These calculated values have been blurred a little, so none is exact

Within approximate HSE06, the Ca–Mg complex (Ca_Al–Mg_Al) in wurtzite AlN [P6₃mc, hexagonal] is found to have a binding energy of the complex (Ca_Al (q = 0) + Mg_Al (q = 0) -> (Ca_Al-Mg_Al) (q = 0), isolated defects minus complex) of 0.42 eV.
The Ge–H complex (Ge_Al–Hᵢ) in α-Al₂O₃ [R3̄c, rhombohedral] was studied in approximate HSE06, where its binding energy of the complex (Ge_Al (q = +1) + Hᵢ (q = -1) -> (Ge_Al-Hᵢ) (q = 0), isolated defects minus complex) equals 1.43 eV.
Within approximate HSE06, F on O's site next to interstitial O in HfZrO4 [Pc] (an ordered alloy) (remark: the host may rearrange around F_O–O_i(-3)) is found to have a binding energy of the complex (F_O (q = -1) + Oᵢ (q = -2) -> (F_O-Oᵢ) (q = -3), isolated defects minus complex) of 0.61 eV.
The P–vacancy complex (P_Si–V_Si) in diamond cubic Si was studied in approximate HSE06 (remark: the host may rearrange around v_Si(-2)), where its binding energy of the complex (P_Si (q = +1) + V_Si (q = -2) -> (P_Si-V_Si) (q = -1), isolated defects minus complex) equals 1.59 eV.
Within approximate HSE06, C on Ga's site next to a vacancy of N in wurtzite GaN [P63mc] (remark: C_Ga–v_N can rearrange into a lower defect) is found to have a binding energy of the complex (C_Ga (q = +1) + V_N (q = -1) -> (C_Ga-V_N) (q = 0), isolated defects minus complex) of 1.89 eV.
Within approximate HSE06, the Mg–Ta complex (Mg_Hf–Ta_Hf) in monoclinic HfO₂ [P2₁/c, monoclinic] is found to have a binding energy of the complex (n-type limit, EF = Ec, isolated defects minus complex) of -0.11 eV.
Mg on Zn's site next to a vacancy of O in InGaZnO4 [P2/m] (an ordered alloy) was studied in approximate HSE06, where its binding energy of the complex (neutral pair from neutral constituents, isolated defects minus complex) equals -0.05 eV.
The Ga–Hf complex (Ga_Si–Hf_Si) in α-quartz SiO₂ [P3₂21, trigonal] was studied in approximate HSE06 (remark: Ga_Si–Hf_Si(+1) has rearranged away from the named sites; the host may rearrange around Ga_Si–Hf_Si(+1)), where its binding energy of the complex (Ga_Si (q = +1) + Hf_Si (q = 0) -> (Ga_Si-Hf_Si) (q = +1), isolated defects minus complex) equals 0.27 eV.
The F–Hf complex (F_O–Hf_Al) in rhombohedral LaAlO₃ was studied in approximate HSE06, where its binding energy of the complex (neutral pair from neutral constituents, isolated defects minus complex) equals -0.22 eV.
The Si–Ti complex (Si_N–Ti_Si) in β-Si₃N₄ [P6₃/m, hexagonal] was studied in approximate HSE06, where its binding energy of the complex (Si_N (q = +1) + Ti_Si (q = -1) -> (Si_N-Ti_Si) (q = 0), isolated defects minus complex) equals 1.47 eV.
Within approximate HSE06, Ga on Si's site next to S on C's site in 4H-SiC [P63mc] is found to have a binding energy of the complex (n-type limit, EF = Ec, isolated defects minus complex) of 0.56 eV.